Surrogate-model predictions

ML-predicted r²SCAN+rVV10 predicts that Fm-3m NdTe(100) on Pm-3n Cr3Si(100) has an interface separation energy of 2.59 J m⁻². ML-predicted r²SCAN+rVV10 gives Sn(100) on Li3PO4(010) (lithiophosphate structure) (remark: this method failed a lab check: a work of adhesion's change between two substrates) a work of interfacial separation per unit area of 0.34 J m⁻². ML-predicted r²SCAN+rVV10 gives I4/m Ti4O5(001) on P42/m PdS(100) (remark: this method failed a lab check: work of separation) an interface separation energy of 2.12 J m⁻². ML-predicted r²SCAN+rVV10 predicts that cubic ScSb(100) on a cubic YNiBi(100) substrate (remark: this method failed a lab check: work of separation) has an interface separation energy of 1.53 J m⁻². ML-predicted r²SCAN+rVV10 gives cubic YPt3(110) on a tetragonal TaAs(103) substrate an interface separation energy of 3.23 J m⁻². ML-predicted r²SCAN+rVV10 predicts that cubic SrTl(111) on a cubic Ir(100) substrate has an interface separation energy of 3.27 J m⁻². ML-predicted r²SCAN+rVV10 gives monoclinic Pt6Si5(001) on a cubic LiCl(100) substrate (remark: this method failed a lab check: work of separation) an interface separation energy of 0.37 J m⁻². ML-predicted r²SCAN+rVV10 predicts that P6/mmm ThNi2(0001) on R3m InSe(0001) (remark: this method failed a lab check: work of separation) has an interface separation energy of 2.05 J m⁻². ML-predicted r²SCAN+rVV10 predicts that CsCl-type TbZn(111) on a hexagonal BaAgSb(0001) substrate (remark: this method failed a lab check: work of separation) has an interface separation energy of 1.37 J m⁻². ML-predicted r²SCAN+rVV10 gives hexagonal NbN(10-11) on a rhombohedral CdCN2(11-20) substrate (remark: this method failed a lab check: work of separation) an interface separation energy of 2.28 J m⁻². ML-predicted r²SCAN+rVV10 predicts that I4/mmm In(101) on R-3c AlF3(10-11) (remark: this method failed a lab check: work of separation) has an interface separation energy of 0.24 J m⁻². ML-predicted r²SCAN+rVV10 gives Fm-3m Ir(111) on P6/mmm AlB2(0001) an interface separation energy of 5.28 J m⁻². ML-predicted r²SCAN+rVV10 predicts that a Re(0001)/NiSi(210) stack (remark: this method has passed no lab check, and failed one on pairs that react) has a work of interfacial separation per unit area of 3.91 J m⁻². ML-predicted r²SCAN+rVV10 predicts that trigonal MgCl2(0001) on a tetragonal CdZnTe2(100) [zincblende (110)] substrate has an interface separation energy of 0.16 J m⁻². ML-predicted r²SCAN+rVV10 gives β-Ta2N(0001) on a cubic NbRuSb(110) substrate (remark: this method failed a lab check: work of separation) an interface separation energy of 4.18 J m⁻². ML-predicted r²SCAN+rVV10 gives cubic LaRu2(100) on a pyrochlore Bi2Ir2O7(100) substrate an interface separation energy of 4.38 J m⁻². ML-predicted r²SCAN+rVV10 gives orthorhombic MgTe2O5(110) on a cubic PbSe(100) substrate an interface separation energy of 0.53 J m⁻². ML-predicted r²SCAN+rVV10 predicts that CsCl-type NdHg(110) on a cubic ScPt3(100) substrate has an interface separation energy of 3.35 J m⁻². ML-predicted r²SCAN+rVV10 gives bcc Na(110) on an AlB2-type YSi2(11-20) substrate an interface separation energy of 0.9 J m⁻². ML-predicted r²SCAN+rVV10 gives tetragonal Bi2O2Te(101) on a rhombohedral KLuS2(0001) substrate an interface separation energy of 0.71 J m⁻². ML-predicted r²SCAN+rVV10 gives a Pt(001)/MoO2(−101) stack (remark: this method has passed no lab check, and failed one on pairs that react) a work of interfacial separation per unit area of 1.68 J m⁻². ML-predicted r²SCAN+rVV10 gives a Fe(110)/TaN-terminated tungsten carbide-structured TaN(10−11) stack (remark: this method has passed no lab check, and failed one on pairs that react) a work of interfacial separation per unit area of 4.15 J m⁻². ML-predicted r²SCAN+rVV10 gives Fddd TiSi2(010) on P21/c MoO2(10-1) an interface separation energy of 2.6 J m⁻². ML-predicted r²SCAN+rVV10 gives cubic ScPt(110) on a pyrite-type CuS2(110) substrate an interface separation energy of 3.01 J m⁻². ML-predicted r²SCAN+rVV10 gives Pm-3m YZn(110) on I4/mcm Hf2Si(211) an interface separation energy of 2.82 J m⁻². ML-predicted r²SCAN+rVV10 predicts that cubic YP(100) on a hexagonal Pt2Si3(0001) substrate has an interface separation energy of 1.8 J m⁻². ML-predicted r²SCAN+rVV10 gives rhombohedral GeTe(11-20) on a hexagonal Na3As(10-10) substrate an interface separation energy of 0.62 J m⁻². ML-predicted r²SCAN+rVV10 predicts that rhombohedral AlF3(0001) on an orthorhombic BaGeO3(001) substrate has an interface separation energy of 0.49 J m⁻². ML-predicted r²SCAN+rVV10 predicts that cubic BaMoO3(100) on an orthorhombic LaRh(010) substrate has an interface separation energy of 3.15 J m⁻². ML-predicted r²SCAN+rVV10 gives fcc Al(111) on a L10 MnPt(001) substrate an interface separation energy of 3.95 J m⁻². ML-predicted r²SCAN+rVV10 predicts that orthorhombic FeAl3Si2(001) on an orthorhombic OsP2(101) substrate (remark: this method failed a lab check: work of separation) has an interface separation energy of 3.13 J m⁻². ML-predicted r²SCAN+rVV10 gives an Ag(001)/VSi-terminated V3Si(001) stack (remark: this method has passed no lab check, and failed one on pairs that react) a work of interfacial separation per unit area of 2.58 J m⁻².